Q: What does ML-hybrid DFT (HSE06) give for the (01-15) surface plane of rhombohedral Ba2CaC6O6P6 (R-3, rhombohedral) (from the bulk band edges)?
A: The ionization potential is 6.4 eV.